Neither calculated nor measured, every value below is a machine-learned model's estimate of what the named method would find. Some random noise has been added.

The ML-estimated HSE06 data give the sequential binding energy (energy with which the preformed neutral cluster holds one further neutral interstitial) for germanium containing the W interstitial attached to a vacancy decorated with four Si on adjacent substitutional sites as 4.3 eV.
When Li at an interstitial site placed at the Ca-on-Si(111) interface (remark: an idealized interface) is treated with ML-estimated r2SCAN, the segregation energy (negative when the best interface site is more stable than a site inside the semiconductor) is -0.08 eV.
The ML-estimated HSE06 result for the pair binding energy (energy of the isolated neutral defects minus that of the neutral pair) of the Be-on-Hf substitution in the first coordination shell of one C atom in place of a host O atom in polar orthorhombic HfO2 is 3.1 eV.
Turning to the Nb(110)/HfO2(101) (tetragonal zirconia structure) interface after the addition of Cl at an areal density of 4.5 nm^-2 (remark: this method failed a lab check: a work of adhesion's change between two substrates), the ML-estimated r2SCAN+rVV10 relaxed interfacial work of separation amounts to 0.6 J/m².
